Estimates, from a fitted model

For each compound: ML-estimated Debye temperature [K]; ML-estimated formation enthalpy [eV/atom]; ML-estimated highest Γ-point phonon frequency [cm⁻¹]
magnesium palladium sulfide MgPd4S | 261 -0.54 311
N2Sr4O7 | 352 -2.1 1069
In-Mg compound In2Mg | 176 -0.13 166
Ni-Mo-Ir compound Ni2Mo2Ir | 429 -0.17 282
As0.95P0.05Pd6 | 238 -0.24 254
potassium zirconium phosphide KZrP | 275 -0.9 356
Li0.88Nb3O0.5N3.5 | 472 -1.3 725
Eu-Bi compound EuBi2 [Cmcm] | 140 -0.74 115
Mo5Si2.12P0.88 | 448 -0.43 485
NiSbNb [F-43m] | 300 -0.35 239
LaSb2Ni2 | 267 -0.74 218
Ir0.6825Al0.2275Se2 | 254 -0.52 339
InAgGe2Te4S2 | 172 -0.28 366
Tb-Al-Rh compound Tb6Al16Rh7 | 330 -0.9 369
Cs3FeC6As6 | 169 0.22 1385
Ag2CdS4.25Se0.75 | 193 -0.27 395